Surrogate-model predictions for real and hypothetical materials

We ran ML-r2SCAN+rVV10 on YNbPd2Se5 [Pmm2] and found that its absorption cross section per unit volume of a small sphere in water from 700 to 1350 nm is 5.8 μm²/μm³.

When Hf4PdZn [C2/m] is calculated with ML-r2SCAN, the v_t is 2.2 km s⁻¹.